These calculated values have been blurred a little, so none is exact.

The predicted E_seg,min for Sb-doped hcp-Co at 600 K, using approximate DFT (r2SCAN), is about -0.3 eV.
Note that the approximate HSE06+SOC conduction-band edge of CdTe above that of Cd₀.₈₇₅Mg₀.₁₂₅S₀.₁₂₅Te₀.₈₇₅ for Cd0.875Mg0.125S0.125Te0.875/CdTe on CdTe(001) is about 0.13 eV.
Approximate hybrid DFT (HSE06) metastable transition level ε(2−/3−) measured down from the CBM for the N-Ga pair (Nᵢ–Ga_Al) in w-aluminum nitride: 1.88 eV.
Note that the approximate DFT (r2SCAN) transition level ε(−/3−) measured from the VBM for the Ge-C pair (Ge_Al–C_O) in alpha-aluminium oxide (remark: C_O–Ge_Al(-3) has rearranged away from the named sites) is 5.98 eV.
Applied to the Zr-C pair (Zr_Hf–C_O) in polar orthorhombic hafnium dioxide (Pca2₁, #29), approximate DFT (r2SCAN) gives the relative energy of the most stable configuration found at 4.07 Å separation (q = -2, closest pair set to zero) as about 0.30 eV.
The table lists the approximate r2SCAN (VASP, relaxed, spin orbit: False) ΔE_seg (bulk reference) for In for Si in plane 3 (site 4, with 1 Ti and 4 Si as neighbours) at a contact of amorphous Ti0.50Si0.50 on Si, sample 5 as -1.33 eV.
If approximate hybrid DFT (HSE06) is used for Br as an interstitial at the interface of Ge on Si0.25Ge0.75(001) (1.59×10¹⁴ per cm²) (remark: the alloy is an ordered stand-in), the resulting interfacial segregation energy relative to bulk Si₀.₂₅Ge₀.₇₅ is -0.11 eV.
Note that the approximate r2SCAN+rVV10 with HSE06 band edges valence-band edge of SnS above that of MoSi₂N₄ for a bilayer with MoSi₂N₄ on top of SnS (remark: this method failed a lab check: barrier for holes) is about 1.2 eV.
Approximate r2SCAN+rVV10 with HSE06 band edges puts the valence-band edge of WS₂ above that of YOBr for YOBr on WS2 (remark: this method failed a lab check: barrier for holes) at 2.11 eV.
With exchange and correlation described by approximate hybrid DFT (HSE06), the interfacial segregation energy relative to bulk Si₀.₇₅Ge₀.₂₅ for gallium substituted for germanium or silicon at the interface of Si₀.₇₅Ge₀.₂₅ grown on Si(001) (1.69 x 10^14 cm^-2) (remark: the alloy is an ordered stand-in) is about 0.07 eV.
Property: Q_d; system: diffusion of Co-site Zn via Co vacancies in hcp cobalt; approximate DFT (r2SCAN) value: 2.80 eV.
In the approximate DFT (r2SCAN) description of Pt interstitial migration in zircon-type ZrSiO₄ (neutral charge state), the migration energy barrier along the [0 0 1] direction is 0.64 eV.
For the O-Ti pair (Oᵢ–Ti_Zr) in monoclinic zirconium oxide (P2₁/c, #14), the transition level ε(0/2−) measured from the VBM at the approximate DFT (r2SCAN) level of theory is about 1.57 eV.
Approximate hybrid DFT (HSE06) | aluminum substituted for germanium or silicon at the interface of Si₀.₇₅Ge₀.₂₅ grown on Si(110) (1.19 x 10^14 cm^-2) (remark: the alloy is an ordered stand-in) | interfacial segregation energy relative to bulk Si₀.₇₅Ge₀.₂₅ | 0.11 eV
If you need the valence-band edge of MgO above that of CuGaO₂ for MgO (100) [Fm3̄m]/CuGaO₂ (011̄2) [R3̄m], approximate r2SCAN+rVV10 with HSE06 band edges gives about -2.17 eV.
We report the approximate r2SCAN+rVV10 with HSE06 band edges conduction-band edge of WSe₂ above that of Mo₀.₂₅W₀.₇₅Se₂ for WSe2 on Mo0.25W0.75Se2 as about 0.45 eV.
Approximate DFT (r2SCAN) puts the E_m (3D, upper bound) for Ar migration by the interstitial mechanism in SrTiO3 (I4/mcm, tetragonal, charge 0) at 0.83 eV.
If approximate r2SCAN with HSE06 band edges is used for ReSi deposited on Si (001), with interfacial Zr (remark: this method failed its lab check), the resulting E_c − E_F at the interface is 0.39 eV.
